Learned estimates of DFT results for possibly hypothetical materials (not simulated directly)

Antisite Sn on the O sublattice in Sn₂GeO₆ [C2, no. 5] (in the growth that favours it most) was studied in ML-r²SCAN+rVV10 with HSE06 band edges (remark: further charges may be stable), where its formation energy with the Fermi level at midgap equals 1.41 eV.
Within ML-r²SCAN with HSE06 band edges, U vacancy in LiPaUO6 [P321] (in the growth that favours it most) (remark: further charges may be stable) is found to have a formation energy with the Fermi level at midgap of 6.73 eV.
Within ML-r²SCAN+rVV10 with HSE06 band edges, an O dopant on an As site in KSr₂Ca₄ZnAs₅ [Cmc2₁, no. 36] (in the growth that favours it most) (remark: further charges may be stable) is found to have a formation energy with the Fermi level at midgap of 1.62 eV.
Antisite Ba on the S sublattice in barium lutetium sulfide BaLu₂S₄ [Pnma, no. 62] (in the growth that favours it most) was studied in ML-r²SCAN+rVV10 with HSE06 band edges (remark: further charges may be stable), where its formation energy with the Fermi level at midgap equals 2.41 eV.
Within ML-r²SCAN with HSE06 band edges, Ag on Zn's site in Ag2ZnGeS4 [I-42m] (in the growth that favours it most) (remark: further charges may be stable) is found to have a formation energy with the Fermi level at midgap of 0.02 eV.
Within ML-r²SCAN with HSE06 band edges, interstitial Ir in iridium molybdenum oxide Ir₂Mo₃O₁₂ [Pbcn, no. 60] (in the growth that favours it most) (remark: further charges may be stable) is found to have a formation energy with the Fermi level at midgap of 4.36 eV.
Within ML-r²SCAN with HSE06 band edges, antisite P on the Cd sublattice in K₁₂CdSnSb₄P₂ [R3̄m, no. 166] (in the growth that favours it most) (remark: further charges may be stable) is found to have a formation energy with the Fermi level at midgap of 0.77 eV.
Within ML-r²SCAN with HSE06 band edges, a Cl dopant on an O site in SrTeO₄ [Pbcn, no. 60] (in the growth that favours it most) (remark: further charges may be stable) is found to have a formation energy with the Fermi level at midgap of 1.21 eV.
A F dopant on an O site in tungsten oxide WO₃ [P1̄, no. 2] (in the growth that favours it most) was studied in ML-r²SCAN with HSE06 band edges (remark: further charges may be stable), where its formation energy with the Fermi level at midgap equals -1.41 eV.
Li on Zn's site in Zn8Se7O [F-43m] was studied in an ML model of the study of a defect (r²SCAN, against HSE06's band edges, with one trapped carrier's self-interaction removed) (remark: further charges may be stable), where its energy of formation of the defect with the Fermi energy at the gap centre, in the growth limit that favours it equals 0.28 eV.
Within ML-r²SCAN with HSE06 band edges, Li on Hg's site in Hg2Si2SbN3 [C2] (in the growth that favours it most) (remark: further charges may be stable) is found to have a formation energy with the Fermi level at midgap of 0.80 eV.
Interstitial Na in Ge3SiO8 [P3221] was studied in an ML model of the study of a defect (r²SCAN, against HSE06's band edges, with one trapped carrier's self-interaction removed) (remark: further charges may be stable), where its energy of formation of the defect with the Fermi energy at the gap centre, in the growth limit that favours it equals -0.52 eV.
Within an ML model of the study of a defect (r²SCAN, against HSE06's band edges), a Cu-site vacancy in copper tantalum sulfide CuTaS₃ [Pnma, no. 62] (remark: further charges may be stable) is found to have an energy of formation of the defect with the Fermi energy at the gap centre, in the growth limit that favours it of 0.75 eV.
A Li dopant on a Ca site in rubidium calcium uranium selenide Rb₂CaUSe₄ [P2/m, no. 10] (in the growth that favours it most) was studied in ML-r²SCAN with HSE06 band edges (remark: further charges may be stable), where its formation energy with the Fermi level at midgap equals 0.22 eV.
Br in an interstitial position in cadmium telluride CdTe [P6₃mc, no. 186] was studied in an ML model of the study of a defect (r²SCAN, against HSE06's band edges) (remark: further charges may be stable), where its energy of formation of the defect with the Fermi energy at the gap centre, in the growth limit that favours it equals 1.80 eV.
A K dopant on a Ba site in barium fluoride BaF₂ [Pnma, no. 62] (in the growth that favours it most) was studied in ML-r²SCAN with HSE06 band edges (remark: further charges may be stable), where its formation energy with the Fermi level at midgap equals -2.17 eV.
Within an ML model of the study of a defect (r²SCAN, against HSE06's band edges), Co in an interstitial position in MgHgSi₂As₄ [I4̄, no. 82] (remark: further charges may be stable) is found to have an energy of formation of the defect with the Fermi energy at the gap centre, in the growth limit that favours it of 2.56 eV.
Within ML-r²SCAN with HSE06 band edges, La on Cd's site in Cu2CdGeSe4 [I-42m] (in the growth that favours it most) (remark: further charges may be stable) is found to have a formation energy with the Fermi level at midgap of 1.39 eV.
A S-site vacancy in ordered Au₂Se₀.₂₅S₀.₇₅ [P2/m, no. 10] (in the growth that favours it most) was studied in ML-r²SCAN with HSE06 band edges (remark: further charges may be stable), where its formation energy with the Fermi level at midgap equals 1.28 eV.
Within an ML model of the study of a defect (r²SCAN+rVV10, against HSE06's band edges, with one trapped carrier's self-interaction removed), a Eu dopant on a Cd site in ordered CdSe₀.₈S₀.₂ [P3m1, no. 156] (remark: further charges may be stable) is found to have an energy of formation of the defect with the Fermi energy at the gap centre, in the growth limit that favours it of 1.06 eV.
Within ML-r²SCAN+rVV10 with HSE06 band edges, a P-site vacancy in strontium gallium phosphide Sr₃Ga₂P₄ [P4̄3n, no. 218] (in the growth that favours it most) (remark: further charges may be stable) is found to have a formation energy with the Fermi level at midgap of 1.74 eV.
A La dopant on a Ca site in calcium copper arsenide CaCuAs [P6₃/mmc, no. 194] (in the growth that favours it most) was studied in ML-r²SCAN with HSE06 band edges (remark: further charges may be stable), where its formation energy with the Fermi level at midgap equals 0.88 eV.
Within an ML model of the study of a defect (r²SCAN+rVV10, against HSE06's band edges), interstitial H in Pr3Si2O7Cl3 [P21] (remark: further charges may be stable) is found to have an energy of formation of the defect with the Fermi energy at the gap centre, in the growth limit that favours it of 1.23 eV.
Interstitial Sc in gallium scandium oxide GaScO₃ [R32, no. 155] (in the growth that favours it most) was studied in ML-r²SCAN with HSE06 band edges (remark: further charges may be stable), where its formation energy with the Fermi level at midgap equals 2.84 eV.
Ge on P's site in PTe [Pbcn] was studied in an ML model of the study of a defect (r²SCAN+rVV10, against HSE06's band edges) (remark: further charges may be stable), where its energy of formation of the defect with the Fermi energy at the gap centre, in the growth limit that favours it equals 0.44 eV.
A P dopant on a S site in calcium lead sulfide Ca₃PbS₄ [P2₁/m, no. 11] was studied in an ML model of the study of a defect (r²SCAN, against HSE06's band edges, with one trapped carrier's self-interaction removed) (remark: further charges may be stable), where its energy of formation of the defect with the Fermi energy at the gap centre, in the growth limit that favours it equals 0.62 eV.
Within ML-r²SCAN with HSE06 band edges, In on Si's site in HfSiO4 [I41/amd] (in the growth that favours it most) (remark: further charges may be stable) is found to have a formation energy with the Fermi level at midgap of 1.48 eV.
Interstitial Te in LiAlSiTe₄ [I4̄, no. 82] (in the growth that favours it most) was studied in ML-r²SCAN+rVV10 with HSE06 band edges (remark: further charges may be stable), where its formation energy with the Fermi level at midgap equals 1.58 eV.
Ti on Al's site in Ru3Al2Si3 [P-1] (in the growth that favours it most) was studied in ML-r²SCAN with HSE06 band edges (remark: further charges may be stable), where its formation energy with the Fermi level at midgap equals 1.24 eV.
H in an interstitial position in barium scandium antimonide Ba₃ScSb₃ [P2₁/c, no. 14] was studied in an ML model of the study of a defect (r²SCAN+rVV10, against HSE06's band edges) (remark: further charges may be stable), where its energy of formation of the defect with the Fermi energy at the gap centre, in the growth limit that favours it equals 0.97 eV.
Se vacancy in K2NaB9Se15 [Cc] (in the growth that favours it most) was studied in ML-r²SCAN+rVV10 with HSE06 band edges (remark: further charges may be stable), where its formation energy with the Fermi level at midgap equals 2.42 eV.
Within ML-r²SCAN with HSE06 band edges, Al on Ga's site in GaAl3As4 [P-43m] (in the growth that favours it most) (remark: further charges may be stable) is found to have a formation energy with the Fermi level at midgap of -0.06 eV.